Estimates from a network trained on simulations for materials that may not exist (not simulated directly):

ML-r²SCAN with HSE06 band edges run on NiSi2 on top of β-Ga2O3(100) (remark: this method failed a lab check) finished: Schottky barrier height for holes = 3.93 eV
ML-r²SCAN with HSE06 band edges run on Ta2Co on top of ZnO(10-10) (remark: this method failed a lab check) finished: Schottky barrier height for holes = 2.76 eV
ML-r²SCAN with HSE06 band edges run on ScNiSi on GaN(0001) (remark: this method failed a lab check) finished: Schottky barrier height for holes = 2.29 eV
ML-r²SCAN with HSE06 band edges run on ZrMo2 on AlN(10-10) (remark: this method failed a lab check) finished: Schottky barrier height for holes = 3.07 eV